Approximate values: calculated results with some random noise added.

The energy difference (Ge site in the 3rd atomic plane of Si₀.₇₅Ge₀.₂₅ minus main interface site) for substitutional As on Ge or Si sites at the Si/Si₀.₇₅Ge₀.₂₅(001) heterointerface (1.66×10¹⁴ per cm²) (remark: the alloy is an ordered stand-in), according to approximate DFT-r2SCAN, is about 0.00 eV.
As for β-In0.5Ga1.5O3/β-Al0.25In0.25Ga1.5O3 on β-In0.5Ga1.5O3(001) (remark: this method failed a lab check: barrier for holes), the valence band offset (β-In₀.₅Ga₁.₅O₃ relative to β-Al₀.₂₅In₀.₂₅Ga₁.₅O₃) with approximate dielectric-dependent hybrid + spin-orbit coupling comes out at about 0.07 eV.
In approximate DFT-r2SCAN, the dopant energy on the Ge sublattice deep inside Si₀.₇₅Ge₀.₂₅, relative to the primary interface site associated with substitutional Te on Ge or Si sites at the Si₀.₇₅Ge₀.₂₅/Si(110) interface (1.19×10¹⁴ per cm²) (remark: the alloy is an ordered stand-in) is about -0.02 eV.
According to approximate DFT-HSE06, the binding energy of the complex (neutral defects, positive means attraction) for the Al-Li pair (Al_{Si}–Liᵢ) in diamond cubic Si (Fd3̄m) equals 1.72 eV.
The predicted conduction band offset (GaAs₀.₁₂₅Sb₀.₈₇₅ relative to AlSb) for the interface of AlSb with GaAsSb (Sb fraction 0.875) (substrate: GaSb(001)), using approximate HSE06 + spin-orbit coupling, is about -0.67 eV.
Turning to a Σ5(310) grain boundary in Mo with S in hole 1 and S in hole 2, the approximate DFT-r2SCAN energy of segregation per defect amounts to about -2.67 eV.
Question: For substitutional Be on Ge or Si sites at the Si₀.₅Ge₀.₅/Si(001) interface (1.69×10¹⁴ per cm²) (remark: the alloy is an ordered stand-in), what is the ΔE_seg (Si₀.₅Ge₀.₅ bulk → interface) in approximate DFT-r2SCAN? Answer: 0.10 eV.
Note that the approximate r2SCAN+rVV10 with HSE06 band edges conduction band offset (ZrO₂ relative to SiC) for a P4₂/nmc ZrO₂(101)/6H SiC(0001)B stack is about 0.82 eV.
For the La-La pair (LaCa–LaCa) in CaF₂ (Fm3̄m) (remark: the host may rearrange around La_Ca–La_Ca(-2); the host may rearrange around La_Ca(-1)), the approximate DFT-r2SCAN binding energy of the complex ((La_{Ca}-La_{Ca}) (q = -2) from La_{Ca} (q = -1) + La_{Ca} (q = -1), positive means attraction) is about 0.7 eV.
For the F-vacancy pair (FO–VSn) in rutile SnO₂ (P4₂/mnm) (remark: the host may rearrange around F_O–v_Sn(+1); F_O–v_Sn can rearrange into a lower defect; v_Sn(0) can rearrange into a lower defect; the host may rearrange around v_Sn(0); v_Sn can rearrange into a lower defect), the binding energy of the complex ((F_{O}-Vac_{Sn}) (q = +1) from F_{O} (q = +1) + Vac_{Sn} (q = 0), positive means attraction) at the approximate DFT-r2SCAN level of theory is about 1.55 eV.
The entry for vacancy-mediated Sc diffusion on the Ti sublattice in anatase TiO₂ (q = -5) (remark: The guest and the vacancy have formal charges of one sign, so they may repel, and be kept together only by the definition) records the approximate DFT-HSE06 max. ETS over solute jumps as 2.7 eV.
Checked the approximate r2SCAN with HSE06 band edges hole injection barrier for the TiC/O-terminated diamond(100) interface (remark: this method failed its lab check) and got about 1.96 eV.
